These calculated values have been blurred a little, so none is exact

approximate r2SCAN predicts that vacancy-mediated silver diffusion in Co [P63/mmc] (hcp, on Co's site, paired with a vacancy of Co) has a migration barrier (within the (0 0 1) plane) of 1.6 eV.

approximate HSE06 gives migration of interstitial Ge in LaAlO3 [R-3c] (rhombohedral, charge 0) (remark: r2SCAN's barrier changed by -0.39 eV from the smaller supercell to the larger, so it may not be converged in the cell's size) a migration barrier (in all three dimensions) of 1.46 eV.

approximate r2SCAN gives the -1 state of the N_C-V_C pair in C [Fd-3m] (diamond-cubic, unpaired electrons: 2) (remark: If the spin changes on the way, to 0 unpaired electrons, the barrier in r2SCAN could be as low as 5.76 eV; If the spin changes on the way, to 0 unpaired electrons, the barrier in HSE06 could be as low as 6.05 eV, or lower if opposite spins part) a kinetic barrier to long-range diffusion (in all three dimensions) of 6.86 eV.

approximate r2SCAN predicts that Sn migration by the vacancy mechanism in TiN [Fm-3m] (rock-salt, on Ti's site, paired with a vacancy of Ti) has a hopping barrier for long-range diffusion (in all three dimensions) of 3.37 eV.

approximate HSE06 gives Ar in interstitial configuration with charge 0 in hexagonal La2O3 an activation energy for migration (within the (0 0 1) plane) of 0.67 eV.

approximate r2SCAN predicts that interstitially diffusing N in TaC [Fm-3m] (rock-salt) has a migration barrier (in all three dimensions) of 1.11 eV.

approximate HSE06 predicts that migration of interstitial arsenic in Ga2O3 [C2/m] (β-phase, charge +3) has a migration barrier (along [0 1 0]) of 0.54 eV.

approximate r2SCAN predicts that the Ta_Ti–V_Ti complex in Ti [P63/mmc] (hcp) has an energy barrier for diffusion (excluding formation) (in all three dimensions) of 0.16 eV.

approximate HSE06 predicts that Sn migration by the interstitial mechanism in GaAs [F-43m] (zinc-blende, charge 0) (remark: The lowest form's or the saddle's largest moves, in the smaller cell and then in HSE06, add up to over 0.8 Å, so HSE06's value is less sure) has an energy barrier for diffusion (excluding formation) (in all three dimensions) of 0.51 eV.

approximate r2SCAN predicts that the Cu_Ni–V_Ni complex in NiSi (orthorhombic) has a migration barrier (along [0 1 0]) of 2.18 eV.

approximate r2SCAN gives Cl migration by the interstitial mechanism in SiC [F-43m] (3C, charge -1) (remark: At the lowest form or the saddle a carrier is only weakly bound, and spreads over much of the supercell) a migration barrier (in all three dimensions) of 1.63 eV.

approximate r2SCAN gives migration of interstitial O in Si [Fd-3m] (diamond-cubic, charge 0) (remark: At the highest saddle the closed shell isn't the lowest electronic state) a migration energy (in all three dimensions) of 2.74 eV.

approximate r2SCAN gives the interstitial Fe atom in charge state 0 in bixbyite Y2O3 (unpaired electrons: 2) a migration enthalpy (in all three dimensions) of 1.08 eV.

approximate r2SCAN predicts that N_int(+3) in TiO2 (rutile) has an activation energy for migration (in all three dimensions) of 1.13 eV.

approximate r2SCAN gives diffusing Li interstitials in the +1 charge state in monoclinic ZrO2 a migration barrier (within the (1 0 0) plane) of 1.13 eV.

approximate HSE06 predicts that the +1 state of Br_i in WSe2 [P63/mmc] (bulk 2H) has a kinetic barrier to long-range diffusion (within the (0 0 1) plane) of 0.52 eV.

approximate r2SCAN gives interstitial Pt in charge state +1 in wurtzite ZnO (unpaired electrons: 1) a migration enthalpy (within the (0 0 1) plane) of 0.44 eV.

approximate r2SCAN gives Ga_Zn–V_Zn pair, q = -1 in ZnSe [F-43m] (zinc-blende) an activation energy for migration (in all three dimensions) of 1.44 eV.

approximate r2SCAN predicts that the interstitial Ti atom, q = +4 in YF3 [Pnma] (orthorhombic) has an energy barrier for diffusion (excluding formation) (along [0 1 0]) of 1.3 eV.

approximate HSE06 predicts that the +3 state of Ga_i in GeO2 (α-quartz) has a migration barrier (along [0 0 1]) of 0.04 eV.

approximate HSE06 gives vacancy-mediated Cl diffusion in MgO [Fm-3m] (rock-salt, on O's site, paired with a vacancy of O, charge +3) a migration energy (in all three dimensions) of 2.3 eV.

approximate HSE06 predicts that interstitially diffusing Zn in the 0 charge state in rhombohedral YOF has a diffusion barrier (within the (0 0 1) plane) of 0.51 eV.